Surrogate-model predictions

| compound | case | method | E_b for S_C^{0} + K_i^{+1} → (S_C-K_i)^{+1} (energy released on pairing) [eV] |
|---|---|---|---|
| diamond (C) | S_C-K_i complex | ML-predicted HSE06 hybrid DFT | 0.78 |